Within ML-r2SCAN shifted to the HSE06 gap, BaIrTeO6 [#163] is found to have a direct absorption onset at α = 1 μm⁻¹ of 1.91 eV.

Within ML-r2SCAN shifted to the HSE06 gap, ordered Ba0.8Sr0.2H2 [#166] is found to have a direct absorption onset at α = 1 μm⁻¹ of 3.31 eV.

Rb3LuF6 [#14] was studied in ML-r2SCAN shifted to the HSE06 gap, where its direct absorption onset at α = 1 μm⁻¹ equals 8.61 eV.

Within ML-r2SCAN shifted to the HSE06 gap, KPrHfO4 [#107] is found to have a direct absorption onset at α = 1 μm⁻¹ of 5.72 eV.

ZnCd7Te11P4O3 [#156] was studied in ML-r2SCAN+rVV10 shifted to the HSE06 gap, where its direct absorption onset at α = 1 μm⁻¹ equals 1.55 eV.

Within ML-r2SCAN shifted to the HSE06 gap, SrAu2S2 [I41/amd] is found to have a direct absorption onset at α = 1 μm⁻¹ of 2.53 eV.

Within ML-r2SCAN+rVV10 shifted to the HSE06 gap, CsAgI2 [#129] is found to have a direct absorption onset at α = 1 μm⁻¹ of 3.53 eV.

LuCuW2O8 [P2/c] was studied in ML-r2SCAN shifted to the HSE06 gap, where its direct absorption onset at α = 1 μm⁻¹ equals 2.26 eV.

Within ML-r2SCAN+rVV10 shifted to the HSE06 gap, C14H8N4O6 [#2] is found to have a direct absorption onset at α = 1 μm⁻¹ of 2.95 eV.

Within ML-r2SCAN+rVV10 shifted to the HSE06 gap, Sr(NH3)2(SiH4)2 [#12] is found to have a direct absorption onset at α = 1 μm⁻¹ of 5.84 eV.

Within ML-r2SCAN+rVV10 shifted to the HSE06 gap, Sr8As5Br [#82] is found to have a direct absorption onset at α = 1 μm⁻¹ of 2.08 eV.

Ba2Sn(OH)6 [#148] was studied in ML-r2SCAN+rVV10 shifted to the HSE06 gap, where its direct absorption onset at α = 1 μm⁻¹ equals 5.43 eV.

InAlTeSe [#1] was studied in ML-r2SCAN+rVV10 shifted to the HSE06 gap, where its direct absorption onset at α = 1 μm⁻¹ equals 1.81 eV.

HN3O8 [#14] was studied in ML-r2SCAN+rVV10 shifted to the HSE06 gap, where its direct absorption onset at α = 1 μm⁻¹ equals 5.34 eV.

Within ML-r2SCAN+U shifted to the HSE06 gap, Fr4Ni7(PO4)6 [#8] is found to have a direct absorption onset at α = 1 μm⁻¹ of 4.91 eV.

Within ML-r2SCAN+rVV10 shifted to the HSE06 gap, V3SbO10 [Pc] is found to have a direct absorption onset at α = 1 μm⁻¹ of 3.27 eV.

Mg2CaCrN4 [Pmmn] was studied in ML-r2SCAN shifted to the HSE06 gap, where its direct absorption onset at α = 1 μm⁻¹ equals 2.65 eV.

CaIn2S4 [Imma] was studied in ML-r2SCAN shifted to the HSE06 gap, where its direct absorption onset at α = 1 μm⁻¹ equals 1.69 eV.

Ba2SrCa6Ge9O27 [#11] was studied in ML-r2SCAN shifted to the HSE06 gap, where its direct absorption onset at α = 1 μm⁻¹ equals 5.46 eV.

CsTaSn3O9 [P-6c2] was studied in ML-r2SCAN shifted to the HSE06 gap, where its direct absorption onset at α = 1 μm⁻¹ equals 4.95 eV.

Within ML-r2SCAN+U shifted to the HSE06 gap, Cs2InMoF6 [#225] is found to have a direct absorption onset at α = 1 μm⁻¹ of 4.26 eV.

Within ML-r2SCAN+rVV10 shifted to the HSE06 gap, Cs2MgGeTe2S2 [C2] is found to have a direct absorption onset at α = 1 μm⁻¹ of 2.87 eV.

Cs3Ba4Li3Ca2Sb6 [#2] was studied in ML-r2SCAN+rVV10 shifted to the HSE06 gap, where its direct absorption onset at α = 1 μm⁻¹ equals 1.81 eV.

C24H30Te2Se4 [P-1] was studied in ML-r2SCAN+rVV10 shifted to the HSE06 gap, where its direct absorption onset at α = 1 μm⁻¹ equals 1.87 eV.

Within ML-r2SCAN+rVV10 shifted to the HSE06 gap, K2NaSbI6 [#14] is found to have a direct absorption onset at α = 1 μm⁻¹ of 3.06 eV.

C13H15BrBiO3 [P-1] was studied in ML-r2SCAN+rVV10 shifted to the HSE06 gap, where its direct absorption onset at α = 1 μm⁻¹ equals 4.14 eV.

Rb5CsBr6 [#12] was studied in ML-r2SCAN+rVV10 shifted to the HSE06 gap, where its direct absorption onset at α = 1 μm⁻¹ equals 5.58 eV.

KCsNpBr6 [P-31c] was studied in ML-r2SCAN+rVV10 shifted to the HSE06 gap, where its direct absorption onset at α = 1 μm⁻¹ equals 3.44 eV.

Pa2Cr4O11 [#12] was studied in ML-r2SCAN shifted to the HSE06 gap, where its direct absorption onset at α = 1 μm⁻¹ equals 3.64 eV.

Within ML-r2SCAN shifted to the HSE06 gap, BaSr2Be3H12O12 [P-1] is found to have a direct absorption onset at α = 1 μm⁻¹ of 6.94 eV.

Within ML-r2SCAN shifted to the HSE06 gap + spin-orbit coupling, Cs2SnH2F4 [#139] is found to have a direct absorption onset at α = 1 μm⁻¹ of 5.31 eV.

Within ML-r2SCAN+rVV10 shifted to the HSE06 gap, Cs8Ga6TeAs14 [#4] is found to have a direct absorption onset at α = 1 μm⁻¹ of 1.84 eV.